Formula	Symmetry	Functional	Result
Ca₄FeNi	#26	ML-r2SCAN, quasi-harmonic to first order	r²SCAN orientation-averaged coefficient of linear thermal expansion at room temperature 16.7 ppm/K
Si₃BP₅	#121	ML-DFT (r2SCAN)	average linear thermal expansion coefficient at room temperature 4.3 ppm/K
CrNiC	#127	ML-DFT (r2SCAN)	average linear thermal expansion coefficient at room temperature 8.5 ppm/K
RbSnGeSiP₃	#12	ML-r2SCAN+rVV10	average linear thermal expansion coefficient at room temperature 14.9 ppm/K
Cu₂Al₆O₁₁	#2	ML-r2SCAN, quasi-harmonic to first order	r²SCAN orientation-averaged coefficient of linear thermal expansion at room temperature 6.5 ppm/K
ErSnPSe₆	#122	ML-r2SCAN+rVV10	average linear thermal expansion coefficient at room temperature 13.2 ppm/K
Zn₂NiAgPdAu₂	#139	ML-r2SCAN, quasi-harmonic to first order	r²SCAN orientation-averaged coefficient of linear thermal expansion at room temperature 16.7 ppm/K
LiTaO₂	#194	ML-DFT (r2SCAN)	average linear thermal expansion coefficient at room temperature 10.8 ppm/K
Ag₂CdGeO₄	#121	ML-r2SCAN+rVV10, quasi-harmonic to first order	r²SCAN orientation-averaged coefficient of linear thermal expansion at room temperature 4.4 ppm/K
magnesium gallium sulfide	#6	ML-r2SCAN, quasi-harmonic to first order	r²SCAN orientation-averaged coefficient of linear thermal expansion at room temperature 8.3 ppm/K
Eu2Pt2O7	Fd-3m	ML-r2SCAN, quasi-harmonic to first order	r²SCAN orientation-averaged coefficient of linear thermal expansion at room temperature 6.4 ppm/K
MnCo₃B₄	#6	ML-r2SCAN, quasi-harmonic to first order	r²SCAN orientation-averaged coefficient of linear thermal expansion at room temperature 9.4 ppm/K
Ag₂HgSnS₄	#121	ML-DFT (r2SCAN)	average linear thermal expansion coefficient at room temperature 4.9 ppm/K
Ta₃N₄	#71	ML-DFT (r2SCAN)	average linear thermal expansion coefficient at room temperature 5.9 ppm/K
V₃Cr₃GeSi	#206	ML-r2SCAN, quasi-harmonic to first order	r²SCAN orientation-averaged coefficient of linear thermal expansion at room temperature 7.8 ppm/K
sodium cadmium orthophosphate	#62	ML-DFT (r2SCAN)	average linear thermal expansion coefficient at room temperature 13.0 ppm/K
SrPdBi	#194	ML-r2SCAN, quasi-harmonic to first order	r²SCAN orientation-averaged coefficient of linear thermal expansion at room temperature 16.9 ppm/K
Al₁₂O₁₅N₂	#155	ML-r2SCAN, quasi-harmonic to first order	r²SCAN orientation-averaged coefficient of linear thermal expansion at room temperature 5.0 ppm/K
Li₆Cr₃Si₉Ge₂Rh₃	#1	ML-r2SCAN, quasi-harmonic to first order	r²SCAN orientation-averaged coefficient of linear thermal expansion at room temperature 13.4 ppm/K
In₃SeF₇	#156	ML-DFT (r2SCAN)	average linear thermal expansion coefficient at room temperature 17.8 ppm/K
Sr₂Fe₃O₈	#2	ML-r2SCAN, quasi-harmonic to first order	r²SCAN orientation-averaged coefficient of linear thermal expansion at room temperature 7.8 ppm/K
ordered Ba₀.₂₅Sr₀.₇₅O	#143	ML-DFT (r2SCAN)	average linear thermal expansion coefficient at room temperature 12.8 ppm/K
NbPd	#129	ML-DFT (r2SCAN)	average linear thermal expansion coefficient at room temperature 8.2 ppm/K
Zn₃Ru	#187	ML-DFT (r2SCAN)	average linear thermal expansion coefficient at room temperature 15.3 ppm/K
Y2Mn2O7	I41/a	ML-r2SCAN+U	average linear thermal expansion coefficient at room temperature 7.7 ppm/K
LaMgCo4	F-43m	ML-r2SCAN, quasi-harmonic to first order	r²SCAN orientation-averaged coefficient of linear thermal expansion at room temperature 17.9 ppm/K
ordered FeSb₀.₇₅As₀.₂₅	#215	ML-r2SCAN+rVV10	average linear thermal expansion coefficient at room temperature 10.6 ppm/K
Ti2Ir6B	Fm-3m	ML-DFT (r2SCAN)	average linear thermal expansion coefficient at room temperature 6.9 ppm/K
LiCaP	#186	ML-DFT (r2SCAN)	average linear thermal expansion coefficient at room temperature 17.2 ppm/K
Ti₃BSb₂	#63	ML-r2SCAN, quasi-harmonic to first order	r²SCAN orientation-averaged coefficient of linear thermal expansion at room temperature 9.8 ppm/K
GeTe	P3m1	ML-DFT (r2SCAN)	average linear thermal expansion coefficient at room temperature 14.0 ppm/K
indium antimonate	#65	ML-r2SCAN, quasi-harmonic to first order	r²SCAN orientation-averaged coefficient of linear thermal expansion at room temperature 4.2 ppm/K